# Approximate values from a learned model (not first-principles results)

ML-HSE06 predicts that the (100) surface of YCoO3 (Pnma) (from the bulk band edges) has an ionization potential of 7.32 eV.
ML-r²SCAN gives Ta₂Ir₂GaBi (I4̄2d) a mh* of 0.65 m_0.
ML-r²SCAN gives a (101)-oriented AcGaSi₃ surface (Cmcm) a vacuum work function of 3.77 eV.
ML-HSE06 predicts that a Va_Te center in Rb₂ZrCrCuTe₃S₂ (Pmm2) (remark: further charges may be stable) has a charge-state transition level (0/-) referenced to the VBM of 0.71 eV.